Surrogate-model predictions

When Mg on Zn's site next to Na on Ga's site in crystalline InGaZnO4, with Ga and Zn ordered in rows is calculated with ML-estimated HSE06, the binding energy of the complex formed via Mg_Zn(0) + Na_Ga(-2) → Mg_Zn–Na_Ga(-2) is -0.01 eV.

When a Pt_C substitution beside a germanium atom occupying a carbon site in 4H-SiC is calculated with ML-predicted HSE06, the binding energy (positive if they attract) (Fermi level at mid-gap) is 0.19 eV.

When Na occupying one C site adjacent to Sn at a site normally held by C in diamond (C) is calculated with ML-predicted HSE06, the binding energy (positive if they attract) (Na_C(-2) + Sn_C(0) → Na_C–Sn_C(-2)) is 3.04 eV.

When the nearest-neighbour configuration of the Se-on-O substitution and the Mn-on-Hf substitution in HfO2 (Pca21) is calculated with ML-HSE06, the pair binding energy at total charge +1 is 1.56 eV.

We ran surrogate HSE06 on a complex of Hf on the Al site and a Se_N substitution in 2H-AlN and found that its association energy for Hf_Al(0) + Se_N(+1) → Hf_Al–Se_N(+1) is 0.42 eV.

When a defect pair of carbon on the germanium site and interstitial vanadium in α-quartz GeO2 (P3121, #152) is calculated with ML-predicted hybrid DFT (HSE06), the pairing energy (C_Ge^{0} + vanadium_i^{+} -> (C_Ge–vanadium_i)^{+}, energy cost of separating the pair) is 1.42 eV.

We ran estimated HSE06 on a complex of gallium replacing an oxygen atom and substitutional molybdenum on the yttrium sublattice in cubic Y2O3 and found that its binding energy (positive if they attract) (Ga_O(+1) + Mo_Y(+1) → Ga_O–Mo_Y(+2)) is 1.49 eV.

We ran ML-HSE06 on the nearest-neighbour configuration of one Cl atom in an interstitial position and a single Y atom replacing Zr in monoclinic ZrO2 and found that its binding energy, neutral complex from neutral partners is 2.48 eV.

When the Mg_Mo-S_i complex in 2H-MoS2 is calculated with surrogate HSE06, the binding energy with pair and constituents neutral is 2.44 eV.

We ran surrogate HSE06 on a nearest-neighbor pair of an O atom at an interstitial site and interstitial F in α-quartz SiO2 and found that its binding energy, neutral complex from neutral partners is 1.91 eV.

When yttrium substituting for silicon next to a chromium atom at an interstitial site in orthorhombic Si2N2O is calculated with ML-HSE06, the fixed-charge binding energy for Y_Si(0) + Cr_i(+1) → Y_Si–Cr_i(+1) is 2.17 eV.

When the Ga_Al-Ge_Al pair in zinc-blende AlAs is calculated with ML-HSE06, the complex binding energy with E_F at the valence band's top is 0.02 eV.

When P occupying one Sn site and one F atom in an interstitial position on neighbouring sites in rutile SnO2 (P42/mnm) is calculated with estimated HSE06, the binding energy with pair and constituents neutral is 2.53 eV.

We ran ML-predicted HSE06 on a nearest-neighbor pair of a Ni atom at an interstitial site and an extra, interstitial Li atom in wurtzite BeO and found that its fixed-charge binding energy for Li_i(+1) + Ni_i(0) → Li_i–Ni_i(+1) is 0.25 eV.

We ran surrogate HSE06 on the Zr_Ga substitutional defect and Mn substituting for Ga on neighbouring sites in wurtzite GaN and found that its pair binding energy at total charge +2 is -0.23 eV.

We ran estimated HSE06 on the Cu_i-Li_i pair in bixbyite In2O3 and found that its binding energy, neutral complex from neutral partners is -0.1 eV.

We ran ML-HSE on the complex formed by an interstitial vanadium atom and substitutional S in diamond cubic elemental silicon and found that its binding energy E_b (energy cost of separating the pair) for E_F at the CBM is 1.65 eV.

We ran ML-HSE06 on a single Fe interstitial immediately neighbouring Y at a site normally held by Zn in zinc-blende ZnS (F-43m) and found that its E_B (neutral) is 0.45 eV.

When an Y atom occupying a Sn site next to a Cr atom at an interstitial site in α-SnO (P4/nmm) is calculated with ML-HSE06, the binding energy for all-neutral constituents is 0.25 eV.

We ran ML-estimated HSE06 on Ba on Ge's site next to interstitial Li in germanium and found that its neutral binding energy is 0.94 eV.

We ran ML-predicted HSE06 on the nearest-neighbour configuration of one In atom in place of a host Hf atom and Be on the Hf sublattice in zircon-type HfSiO4 and found that its binding energy of the pair in charge state -3 is -0.48 eV.

We ran estimated HSE06 on a nearest-neighbor pair of tellurium substituting for oxygen and a nitrogen atom occupying an oxygen site in tetragonal SrTiO3 and found that its fixed-charge binding energy for N_O(+3) + Te_O(0) → N_O–Te_O(+3) is 0.9 eV.

We ran estimated HSE06 on the Ag_Ga-P_Sb complex in zinc-blende GaSb (F-43m) and found that its binding energy (positive if they attract) (between neutral defects) is 0.25 eV.

When the nearest-neighbour pair of B at a site normally held by Zr and the Ca_Zr substitutional defect in HfZrO4 (Pc) (an ordered alloy) is calculated with ML-estimated HSE06, the equilibrium binding energy at mid-gap is 0.2 eV.

When chlorine substituting for phosphorus next to a selenium atom occupying a phosphorus site in zinc-blende GaP is calculated with ML-HSE06, the energy released by the reaction Cl_P(+1) + Se_P(+1) → Cl_P–Se_P(+2) is -0.23 eV.

When the Se monovacancy and Fe at a site normally held by W side by side in 2H-WSe2 (P63/mmc) is calculated with ML-HSE06, the binding energy for all-neutral constituents is 0.31 eV.

When one Te atom in place of a host O atom and an interstitial Cu atom side by side in θ-Al2O3 is calculated with ML-predicted HSE06, the energy released by the reaction Te_O(0) + Cu_i(+2) → Te_O–Cu_i(+2) is 0.72 eV.

When Ge occupying one Zr site as a nearest neighbour of a single N interstitial in zircon (ZrSiO4) is calculated with ML-estimated HSE06, the binding energy (positive if they attract) (Ge_Zr(0) + N_i(-1) → Ge_Zr–N_i(-1)) is 0.78 eV.

When a vacant Ge site paired with interstitial Cr in zinc-blende SiGe (F-43m) (an ordered alloy) is calculated with surrogate HSE06, the binding energy at E_F = mid-gap is 2.56 eV.

We ran ML-estimated HSE06 on zirconium replacing a zinc atom beside substitutional fluorine on the oxygen sublattice in wurtzite ZnO (P63mc) and found that its binding energy of the +1 complex is -0.73 eV.

When As on Cu's site next to N on O's site in Cu2O (Pn-3m) is calculated with ML-estimated HSE06, the fixed-charge binding energy for As_Cu(0) + N_O(-1) → As_Cu–N_O(-1) is 0.37 eV.

We ran ML-predicted HSE06 on Cu substituting for Ga beside substitutional B on the Ga sublattice in β-Ga2O3 and found that its binding energy (positive if they attract) (Fermi level at the conduction band's bottom) is 0.29 eV.